| formula | space group | system | functional | remark | result |
|---|---|---|---|---|---|
| Au2Tl2SeS3 | C2 | - | ML-r2SCAN | - | mean electron mass 0.4 m_e |
| Rb2YScTe4 | #10 | - | ML-r2SCAN | - | energy of formation -1.6 eV/atom |
| magnesium silicon tantalum oxynitride glass (Mg0.7Si0.21Ta0.09O0.834N0.341) | - | - | an ML model of a learned potential | - | density 3.7 g/cm³ |
| amorphous P2Ti2O9 on monolayer MoS2 | - | - | ML-r²SCAN with hybrid band edges | a learned potential made the glass; this method failed a lab check | electron barrier 0.7 eV |
| SrAlSiAs3 | #9 | - | ML-HSEsol | - | electronic permittivity 9 |
| BaCo2(SiO4)2 | #148 | - | ML-r²SCAN+U | without LO-TO splitting | top optical phonon 1029 cm-1 |
| orthorhombic Y3Ge4(001)/cubic GaP(100) | - | - | ML-r²SCAN+rVV10 with HSE06 band edges | this method failed a lab check | electron barrier 1.4 eV |
| BaCa2Ge3O9 (010) surface | #2 | - | ML-r2SCAN | - | ionization energy 6.3 eV |
| Sr0.5Pb0.5Sn0.75Ti0.25O3/SrSnO3 heterojunction (substrate: BaTi0.5Ge0.5O3(001)) | - | - | an ML model of a dielectric-dependent hybrid + SOC | this method failed a lab check | hole barrier from the first layer into the second 1.4 eV |
| Fe2Ru2Al | #166 | - | ML-r²SCAN+rVV10 | - | shear modulus 108 GPa |
| Cs3ScNb2O8 | P-3m1 | (0001) surface | an ML model of the study of adsorption in HSE06+D4 (starting from r²SCAN's structures) | - | adsorption energy of F by HSE06+D4 2.1 eV |
| Im-3m Nb(110) on Fm-3m PbSe(100) | - | - | ML-r²SCAN+rVV10 | this method failed a lab check | work of separation 2.4 J/m² |
| YTa7O19 | P-6c2 | at 300 K | ML-r2SCAN | - | isotopically pure lattice thermal conductivity 2.1 W/(m K) |
| Na2CaMgBi2 | Pmc21 | - | ML-r²SCAN+rVV10 | - | mean lattice thermal conductivity with one isotope of each element at 300 K by the Boltzmann equation in r2SCAN 1.0 W/(m K) |
| tetragonal Mo2B(101)/hexagonal Nb2GaC(0001) stack | - | - | ML-r²SCAN+rVV10 | this method failed a lab check | work of separation 5.2 J/m² |
| fluorite calcium fluoride | - | point defect Gd_Ca, at the defect's most favorable μ limit | ML-r²SCAN with HSE06 band edges | further charges may be stable | formation energy with Fermi level in mid gap -2.6 eV |
| Ga3AlSe4 | P63mc | (10-10) surface, from the bulk band edges | ML-r2SCAN | - | ionization energy 5.3 eV |
| SrPr2O2 | I4/mmm | (107) surface | ML-r²SCAN+rVV10 | - | surface energy 0.7 J/m2 |
| interface between a-Ge0.9Nb0.1O1.25N0.53 and MoTe2 monolayer | - | - | ML-r²SCAN with hybrid band edges | a learned potential made the glass; this method failed a lab check | electron barrier 0.2 eV |
| aluminum zirconium silicon oxynitride glass (Al0.62Zr0.22Si0.16O0.676N0.676) | - | - | ML-r²SCAN+rVV10 | a learned potential made the glass | density 3.8 g/cm³ |
| Ba2TmTaS6 | #14 | - | ML-r2SCAN | - | static permittivity 61 |
| Ba3Al5 (001) surface | #63 | - | ML-RPBE | - | adsorption energy of H by RPBE -0.5 eV |
| Ti (titanium) | #194 | Ga as a dilute alloying solute | ML-r2SCAN | - | heat of solution from its element -1.1 eV |
| H5C9 | #43 | - | ML-HSE06 | - | predicted band gap 2.9 eV |
| Nb12Sn3As | #38 | - | ML-r2SCAN | - | energy of formation -0.2 eV/atom |
| LiLuO2 | #141 | temperature: 300 | ML-r2SCAN | - | mean lattice thermal conductivity with one isotope of each element at 300 K by the Boltzmann equation in r2SCAN 4 W/(m K) |
| MgAl4O7 (130) surface | #63 | - | ML-r2SCAN | - | ionization energy 6.4 eV |
| BaHgCuN3 | P1 | - | ML-r²SCAN+rVV10 | - | plasma frequency 1.6 eV |
| Sr4Hf3SnO12 | #2 | point defect I_O | ML-r²SCAN with HSE06 band edges | further charges may be stable | transition level above valence band (+1/0) 4.8 eV |
| Se0.44Si0.43Te0.13 glass | - | - | ML-r²SCAN+D3 | a learned potential made the glass | formation energy -0.2 eV/atom |
| Ba3Sn4N | #140 | - | ML-r2SCAN | - | bulk modulus 35 GPa |
| orthorhombic Mo2C(101)/tetragonal GeO2(100), coincidence cell 2 | - | - | ML-r²SCAN+rVV10 with HSE06 band edges | this method failed a lab check | electron barrier 0.1 eV |